* trigonal BaMg2Sb2(0001) on a cubic ZnS(110) substrate: ML-r2SCAN+rVV10 interface dipole Δ -1.21 eV
* monoclinic TaSb2(001) on a monoclinic HfS3(001) substrate: ML-r2SCAN+rVV10 interface dipole Δ -1.06 eV
* orthorhombic Ca3AsN(100) on a rhombohedral InSe(0001) substrate: ML-r2SCAN+rVV10 interface dipole Δ -2.17 eV
* orthorhombic YAlO3(100) on a loellingite FeAs2(101) substrate: ML-r2SCAN+rVV10 interface dipole Δ -0.92 eV
* cubic Ca3BiN(110) on a zircon-type TaBO4(100) substrate: ML-r2SCAN+rVV10 interface dipole Δ -2.40 eV
* Cmce KO(010) on F-43m SiC(110): ML-r2SCAN+rVV10 interface dipole Δ -3.06 eV
* rhombohedral PdCoO2(0001) on a cubic BaO(100) substrate: ML-r2SCAN+rVV10 interface dipole Δ 3.20 eV
* Fm-3m Au(110) on F-43m CdSe(100): ML-r2SCAN+rVV10 interface dipole Δ -0.25 eV
* tetragonal Y2BiO2(103) on an orthorhombic OsAs2(101) substrate: ML-r2SCAN+rVV10 interface dipole Δ -1.46 eV
* monoclinic TaON(100) on a TiO2(100) [P4_2/mnm] substrate: ML-r2SCAN+rVV10 interface dipole Δ 0.09 eV
* half-Heusler ZrCoBi(110) on a tetragonal CdGeAs2(101) substrate: ML-r2SCAN+rVV10 interface dipole Δ -0.57 eV
* tetragonal HfO2(101) on a cubic PbSe(100) substrate: ML-r2SCAN+rVV10 interface dipole Δ 0.30 eV
* fcc Au(111) on a rhombohedral InF3(01-12) substrate: ML-r2SCAN+rVV10 interface dipole Δ -1.10 eV
* C15 YRh2(100) on a spinel ZnAl2S4(100) substrate: ML-r2SCAN+rVV10 interface dipole Δ -1.70 eV
* rock-salt KF(100) on a hexagonal WSe2(0001) substrate: ML-r2SCAN+rVV10 interface dipole Δ -0.27 eV
* monoclinic SrNb2O6(101) on a rhombohedral In5Cl9(10-11) substrate: ML-r2SCAN+rVV10 interface dipole Δ -0.70 eV
* Pnnm PtO2(100) on Pnma Bi2S3(100): ML-r2SCAN+rVV10 interface dipole Δ 1.82 eV
* orthorhombic Sn2S3(001) on a tetragonal FeF2(101) substrate: ML-r2SCAN+rVV10 interface dipole Δ 0.26 eV
* tetragonal ZnCN2(110) on a trigonal GaPO4(0001) substrate: ML-r2SCAN+rVV10 interface dipole Δ -1.08 eV
* R-3m RbLaS2(10-14) on P-3m1 La2O2S(0001): ML-r2SCAN+rVV10 interface dipole Δ 0.02 eV
* rhombohedral Ni3Se2(10-11) on a monoclinic BaBiO3(010) substrate, fit 3: ML-r2SCAN+rVV10 interface dipole Δ 0.11 eV
* orthorhombic GeSe(100) on a tetragonal Ba2SnO4(001) substrate: ML-r2SCAN+rVV10 interface dipole Δ 2.34 eV
* F-43m CdTe(110) on I-42d CuBSe2(101): ML-r2SCAN+rVV10 interface dipole Δ -0.16 eV
* bcc Mo(110) on a rhombohedral KPrTe2(10-14) substrate: ML-r2SCAN+rVV10 interface dipole Δ 1.34 eV